ML-r2SCAN gives amorphous Ga0.51Sn0.35Zn0.14O1.6 (remark: a learned potential made the glass) a static relative permittivity εr of 13.2. ML-r2SCAN predicts that MoRu on amorphous HfO2 (remark: a learned potential made the glass) has an unrelaxed interfacial separation energy per unit area of 2.53 J m⁻². ML-r2SCAN predicts that Ni2Hf3Ge3 (P4mm, No. 99) has a predicted energy band gap of 0.00 eV. ML-r²SCAN+rVV10 with HSE06 band edges predicts that the single-layer Sb2Te3/Cu3Au (111) interface (remark: this method failed a lab check) has an Ec − EF at the interface of -0.26 eV. ML-r²SCAN+rVV10 gives Hg7Cd8MgSe16 (C2/c, No. 15) a predicted energy band gap of 0.46 eV. ML-r²SCAN+rVV10 predicts that a film of RbTmS2 (10-14) [R-3m] on Ba5Nb4O15 (0001) [P-3m1] (remark: this method failed a lab check) has a work of separation of 0.70 J m⁻². ML-r2SCAN gives Tl3Mo on a-ZrO2 (remark: a learned potential made the glass; this method failed a lab check) an effective gate work function φm,eff of 3.94 eV. ML-HSE06 gives a neutral oxygen vacancy defect (Vac_O) in YAgO2 (Pna2_1, No. 33) (O-rich) a formation energy E_f of 3.45 eV. ML-HSE06+SOC gives Zn0.4375Mg0.5625S0.3125Se0.6875/In0.0625Al0.9375As0.375P0.625 on Ge(110) (remark: this method failed a lab check) a barrier height for holes going from Zn0.4375Mg0.5625S0.3125Se0.6875 to In0.0625Al0.9375As0.375P0.625 of -1.03 eV. ML-optB86b-vdW predicts that Li14Po7PbS2 (P-1, No. 2) has a predicted energy band gap of 1.07 eV. ML-r2SCAN predicts that amorphous SiO2/HfO2 with an oxide layer of 75% Lu and 25% Po (remark: a learned potential made the glass; this method failed a lab check; the HfO2 is largely crystalline) has a Vth shift of -0.614 V. ML-r²SCAN+rVV10 predicts that Tl2CsAt3Cl6 (R-3m, No. 166) has a hole mass of 1.98 m_0.